A fitted model's guesses for real and hypothetical materials (not first-principles results):

With ML-r2SCAN+rVV10, we obtain for VCoTe₄ in #10 a current spin polarization of -10 %.

With ML-r2SCAN meta-GGA, we obtain for PtIr3 in Pm-3m a current spin polarization of -2 %.

Calculations on La3GaRu3 in C2/m with ML-r2SCAN meta-GGA yield a current spin polarization of 4 %.

With ML-r2SCAN meta-GGA, we obtain for Rh₂PtFeY₃Se₂ in #156 a current spin polarization of 15 %.

With ML-r2SCAN+U, we obtain for Ni₃TeO₈ in #3 a current spin polarization of 100 %.

Calculations on Mn5Pt7Rh4 in Cmcm with ML-r2SCAN meta-GGA yield a current spin polarization of 11 %.

With ML-r2SCAN meta-GGA, we obtain for RhCr₂Fe₃ in #123 a current spin polarization of 17 %.

With ML-r2SCAN meta-GGA, we obtain for YCoZr₄ in #12 a current spin polarization of 4 %.